Surrogate-model predictions

Q: What does ML-HSE06 give for a nearest-neighbor pair of a tellurium atom occupying an arsenic site and chlorine in place of one arsenic atom in zinc-blende GaAs (F-43m)?
A: The neutral complex dissociation energy is 0.3 eV.